Rough figures, taken from calculations and perturbed at random

Q: What does approximate HSE06 give for the (Al_Hf + Y_Hf) complex in polar orthorhombic HfO2 [No. 29] (remark: the host may rearrange around Al_Hf–Y_Hf(+2); the host may rearrange around Al_Hf(+1); the host may rearrange around Y_Hf(+1))?
A: The association energy (Al_Hf^+ + Y_Hf^+ → (Al_Hf–Y_Hf)^2+, positive if bound) is 1.33 eV.